Learned estimates of DFT results for materials that may not exist (not first-principles results):

With ML-r²SCAN, we obtain for Ag3Ga8Sr3 [Immm, #71] a resistivity ρ at 300 K of 30 micro-ohm cm.
Calculations on Co4Rh2Si3 [C2/m, #12] with ML-r²SCAN yield a resistivity ρ at 300 K of 32 micro-ohm cm.
With ML-PBEsol, we obtain for Hf3TiN4 [Pm-3m] a resistivity ρ at 300 K of 16 micro-ohm cm.
Calculations on HV2 [C222, #21] with ML-r²SCAN yield a resistivity ρ at 300 K of 17 micro-ohm cm.
Calculations on Cu3IrNb2 [P63/mmc, #194] with ML-r²SCAN yield a resistivity ρ at 300 K of 43 micro-ohm cm.
Calculations on Al3C4Y5 [Pm-3m, #221] with ML-PBEsol yield a resistivity ρ at 300 K of 80 micro-ohm cm.
With ML-r²SCAN, we obtain for BaGe3Zn [I4mm, #107] a resistivity ρ at 300 K of 20 micro-ohm cm.
Calculations on Y2TiN3 [I4/mmm] with ML-r²SCAN yield a resistivity ρ at 300 K of 42 micro-ohm cm.
Calculations on CGeSc3 [Pm-3m, #221] with ML-r²SCAN yield a resistivity ρ at 300 K of 29 micro-ohm cm.
With ML-PBEsol with spin–orbit coupling, we obtain for half-Heusler BiNiZr a resistivity ρ at 300 K of 53 micro-ohm cm.
Calculations on Ga3OsTb [Pm-3m, #221] with ML-r²SCAN yield a resistivity ρ at 300 K of 46 micro-ohm cm.
With ML-r²SCAN, we obtain for Ag3InTi3 [Cm, #8] a resistivity ρ at 300 K of 66 micro-ohm cm.
Calculations on Al2MgPt5 [I4/mmm, #139] with ML-r²SCAN yield a resistivity ρ at 300 K of 11 micro-ohm cm.
Calculations on Cr2N3Pd4Pt9Y3 [P1, #1] with ML-r²SCAN yield a resistivity ρ at 300 K of 73 micro-ohm cm.
Calculations on B6Ho2Nb4ScSi4Zr [P6mm, #183] with ML-r²SCAN yield a resistivity ρ at 300 K of 32 micro-ohm cm.
With ML-PBEsol with spin–orbit coupling, we obtain for AsSnTa [P4/nmm, #129] a resistivity ρ at 300 K of 62 micro-ohm cm.
Calculations on MgZrHgB3 [P-3m1] with ML-PBEsol yield a resistivity ρ at 300 K of 14 micro-ohm cm.
With ML-r²SCAN, we obtain for Dy7Mg8Ag14B4Mo [P2/m] a resistivity ρ at 300 K of 47 micro-ohm cm.
Calculations on Au2Nb [P6422, #181] with ML-r²SCAN yield a resistivity ρ at 300 K of 39 micro-ohm cm.
With ML-r²SCAN, we obtain for Sr7In3GaAu [Pmmm] a resistivity ρ at 300 K of 91 micro-ohm cm.
Calculations on La3AuS [Pnma] with ML-r²SCAN yield a resistivity ρ at 300 K of 150 micro-ohm cm.
With ML-r²SCAN, we obtain for RuCoGa5 [P4/mmm] a resistivity ρ at 300 K of 19 micro-ohm cm.
Calculations on Ca4Cu4HfIn2 [P-3, #147] with ML-r²SCAN yield a resistivity ρ at 300 K of 58 micro-ohm cm.
Calculations on Pt5Sc3 [Cmmm, #65] with ML-r²SCAN yield a resistivity ρ at 300 K of 13 micro-ohm cm.